Estimated by a model fitted to DFT

{"compound": "β-Ga2O3", "space_group": "C2/m", "system": "Sc atom occupying a Ga site next to a Zn atom occupying a Ga site", "method": "estimated HSE06", "remark": "shallow levels aren't counted", "transition level above valence band (+1/0) [eV]": 0.65}
{"compound": "bixbyite Y2O3", "system": "Nb-on-Y substitution and a single W atom replacing Y side by side", "method": "ML-predicted HSE06", "remark": "shallow levels aren't counted", "transition level above valence band (0/-1) [eV]": 4.99}
{"compound": "monoclinic HfO2", "space_group": "P21/c", "system": "complex of beryllium substituting for hafnium and tin on the hafnium site", "method": "ML-predicted HSE06", "remark": "shallow levels aren't counted", "-2/-4 thermodynamic level (from VBM) [eV]": 4.74}
{"compound": "zircon-type ZrSiO4", "system": "nearest-neighbor pair of Y substituting for Zr and Na substituting for Zr", "method": "ML-predicted HSE06", "remark": "shallow levels aren't counted", "thermodynamic charge transition level (+1/0) from the valence band [eV]": 0.31}
{"compound": "wurtzite AlN", "space_group": "P63mc", "system": "Sr on Al's site next to interstitial Li", "method": "surrogate HSE06", "remark": "shallow levels aren't counted", "ε(+1/0) − E_V [eV]": 0.82}
{"compound": "rhombohedral LaAlO3", "system": "Ca on La's site next to Si on La's site", "method": "estimated HSE06", "remark": "shallow levels aren't counted", "transition level above valence band (+3/+2) [eV]": 0.01}
{"compound": "bulk 2H-WSe2", "system": "first-neighbour pair formed by the Cl interstitial and Al substituting for W", "method": "surrogate HSE06", "remark": "shallow levels aren't counted", "-1/-2 ionization level above the VBM [eV]": 0.63}
{"compound": "4H-SiC", "system": "nearest-neighbour pair of a single Sb atom replacing C and the B-on-C substitution", "method": "surrogate HSE06", "remark": "shallow levels aren't counted", "ε(+1/0) referenced to the valence band edge [eV]": 0.76}
{"compound": "2H-MoS2", "space_group": "P63/mmc", "system": "Te substituting for S with one Ti atom in place of a host Mo atom as its nearest neighbour", "method": "ML-HSE06", "remark": "shallow levels aren't counted", "-1/-2 ionization level above the VBM [eV]": 0.72}
{"compound": "bixbyite In2O3", "system": "F at an interstitial site paired with the Te_O substitutional defect at nearest-neighbour distance", "method": "estimated HSE06", "remark": "shallow levels aren't counted", "energy of the +3/+1 transition above the valence band top [eV]": 1.05}
{"compound": "hexagonal La2O3", "system": "substitutional P on the O site directly beside the Ni interstitial", "method": "surrogate HSE06", "remark": "shallow levels aren't counted", "-1/-3 level relative to the VBM [eV]": 5.13}
{"compound": "α-quartz SiO2", "system": "nearest-neighbour configuration of one As atom in place of a host Si atom and a single Na atom replacing Si", "method": "ML-predicted HSE06", "remark": "shallow levels aren't counted", "transition level above valence band (+1/0) [eV]": 1.25}
{"compound": "diamond-cubic Ge", "space_group": "Fd-3m", "system": "Si on Ge's site next to interstitial Mn", "method": "ML-predicted HSE06", "remark": "shallow levels aren't counted", "thermodynamic charge transition level (+1/0) from the valence band [eV]": 0.6}
{"compound": "baddeleyite (ZrO2)", "system": "In on Zr's site next to interstitial N", "method": "ML-HSE06", "remark": "shallow levels aren't counted", "+1/0 ionization level above the VBM [eV]": 2.29}
{"compound": "cubic BN", "system": "complex of Ga at a B site and a Co_i interstitial", "method": "ML-estimated HSE06", "remark": "shallow levels aren't counted", "thermodynamic +1/0 level above the valence band [eV]": 4.21}
{"compound": "sinoite (Si2N2O)", "system": "Al on Si's site next to Sc on Si's site", "method": "ML-HSE06", "remark": "shallow levels aren't counted", "-1/-2 level relative to the VBM [eV]": 2.08}
{"compound": "bulk 2H-WS2", "system": "interstitial Cl as a nearest neighbour of Si on the S sublattice", "method": "ML-HSE06", "remark": "shallow levels aren't counted", "location of ε(+1/0) above the valence band edge [eV]": 0.27}
{"compound": "HfZrO4", "space_group": "Pc", "system": "nearest-neighbour configuration of W substituting for Zr and Li at a site normally held by Hf, an ordered alloy", "method": "ML-predicted HSE06", "remark": "shallow levels aren't counted", "transition level above valence band (-2/-3) [eV]": 4.15}
{"compound": "β-Si3N4", "system": "C in place of one N atom next to Ta at a Si site", "method": "ML-predicted HSE06", "remark": "shallow levels aren't counted", "ε(0/-1) − E_V [eV]": 4.79}
{"compound": "rutile TiO2", "space_group": "P42/mnm", "system": "Si_Ti substitutional defect directly beside interstitial F", "method": "estimated HSE06", "remark": "shallow levels aren't counted", "location of ε(+1/0) above the valence band edge [eV]": 0.57}
{"compound": "MgO", "space_group": "Fm-3m", "system": "H interstitial next to an extra, interstitial H atom", "method": "estimated HSE06", "remark": "shallow levels aren't counted", "0/-2 ionization level above the VBM [eV]": 5.98}
{"compound": "diamond", "system": "Ni interstitial and P substituting for C side by side", "method": "surrogate HSE06", "remark": "shallow levels aren't counted", "transition level above valence band (+1/0) [eV]": 2.86}
{"compound": "bixbyite Sc2O3", "system": "F_O substitution beside Cl replacing an O atom", "method": "ML-HSE06", "remark": "shallow levels aren't counted", "location of ε(+4/+2) above the valence band edge [eV]": 0.05}
{"compound": "zircon-type HfSiO4", "system": "substitutional Be on the Hf site and an extra Fe atom between lattice sites on neighbouring sites", "method": "ML-predicted HSE06", "remark": "shallow levels aren't counted", "thermodynamic +3/+2 level above the valence band [eV]": 0.29}
{"compound": "wurtzite ZnO", "system": "interstitial Fe paired with a Na atom at an interstitial site", "method": "ML-estimated HSE06", "remark": "shallow levels aren't counted", "transition level above valence band (+3/+2) [eV]": 0.87}
{"compound": "α-Al2O3", "system": "single Cu interstitial in the first coordination shell of a vacancy on the O sublattice", "method": "ML-predicted HSE06", "remark": "shallow levels aren't counted", "+2/+1 ionization level above the VBM [eV]": 3.01}
{"compound": "wurtzite BeO", "system": "nearest-neighbor pair of a Na interstitial and P in place of one Be atom", "method": "ML-HSE06", "remark": "shallow levels aren't counted", "transition level for +4/+2 relative to the VBM [eV]": 2.5}
{"compound": "CuAu-I ordered InGaAs2", "space_group": "P-4m2", "system": "nearest-neighbor pair of interstitial Ni and interstitial Fe, an ordered alloy", "method": "ML-estimated HSE06", "remark": "shallow levels aren't counted", "location of ε(+1/0) above the valence band edge [eV]": 0.54}
{"compound": "quartz-type GeO2", "system": "niobium substituting for germanium paired with substitutional yttrium on the germanium sublattice", "method": "ML-estimated HSE06", "remark": "shallow levels aren't counted", "thermodynamic charge transition level (+1/0) from the valence band [eV]": 1.31}
{"compound": "rutile SnO2", "system": "Li_Sn-Zr_Sn pair", "method": "estimated HSE06", "remark": "shallow levels aren't counted", "-1/-2 level relative to the VBM [eV]": 1.47}
{"compound": "cubic ZnSe", "system": "indium substituting for zinc next to silicon on the zinc site", "method": "ML-predicted HSE06", "remark": "shallow levels aren't counted", "ε(+3/+1) above the valence band maximum [eV]": 1.59}
{"compound": "wurtzite GaN", "space_group": "P63mc", "system": "Cu_i interstitial next to a Ga interstitial", "method": "estimated HSE06", "remark": "shallow levels aren't counted", "thermodynamic charge transition level (+4/+2) from the valence band [eV]": 1.19}